{"formula": "MgPtTeO6", "sg": "P6322", "xc": "ML-r2SCAN", "static k value": 10}
{"formula": "Ti2CCl2 contact to monolayer WSi2N4", "xc": "ML-r²SCAN+rVV10", "rigid work of separation [J/m^2]": 0.3}
{"formula": "Pb3SrTa2O9", "sg": "P63/mmc", "case": "Pb vacancy diffusion, ion charge: 2, path: the easiest", "xc": "ML-r²SCAN on a learned potential's paths", "migration barrier E_m [eV]": 2.1}
{"formula": "BaSc2MoO6", "sg": "P1", "xc": "ML-r²SCAN+U", "estimated band-gap energy [eV]": 1.6}
{"formula": "Sc3N2", "sg": "C2/m", "case": "(1 0 -1) slab", "xc": "ML-r²SCAN+rVV10", "γ_surf [J/m^2]": 1.6}
{"formula": "Pt3Sn(111)–C(0001) (graphite type) interface", "xc": "ML-r²SCAN+rVV10", "remark": "this method failed a lab check", "work of separation [J/m^2]": 0.5}
{"formula": "amorphous silicon boron calcium oxynitride (B/(Si+B+Ca) = 0.1, Ca/(Si+B+Ca) = 0.05, N/(N+O) = 0.48)", "xc": "ML-r²SCAN+rVV10", "remark": "a learned potential made the glass", "mass density ρ_m [g/cm3]": 2.6}
{"formula": "ScRh2B2", "sg": "C2/c", "xc": "ML-PBEsol", "bulk resistivity at room temperature [μΩ-cm]": 48}